NaLiAl2Mo4O16 [P-1] was studied in ML-r²SCAN, where its electronic permittivity by r2SCAN equals 3.18. Within ML-r2SCAN with HSE06 band edges, a S-on-K antisite in SnK2S3 [Cc] (remark: further charges may be stable) is found to have a transition level above valence band (+1/0) of 1.30 eV. Within ML-r2SCAN+rVV10, 1L-GaSe on a Td-MoTe2 electrode is found to have a unrelaxed work of separation of 0.23 J/m². Within an ML model of a dielectric-dependent hybrid with spin–orbit coupling, β-(InxGa1−x)2O3 (x = 0.25)/β-(AlxGa1−x)2O3 (x = 0.75) on β-Ga2O3(010) (remark: this method failed a lab check) is found to have a hole barrier from the first layer into the second of 0.17 eV.